ML estimates for real and hypothetical materials:

ML-r²SCAN run on ruthenium tetraphosphide (RuP₄) (C2/c, #15), (010) facet finished: mean tensile surface stress (τ11 + τ22)/2 = 0.9 N/m
ML-r²SCAN run on O6 Pb1 Si2 Sr1 (Cmcm, #63) finished: vibrational Helmholtz free energy at 298 K = 49 meV per atom
ML-r2SCAN+rVV10 run on C₃₄H₄₂Cl₂N₂ (P1̄, #2) finished: energy separation to the next conduction band = 0.2 eV
ML-r²SCAN run on Ir14 Ni8 Rh2 Sn1 Zr7 (I4/mmm, #139) finished: plasmonic FOM (−Re ε/Im ε) at 633 nm = 0.0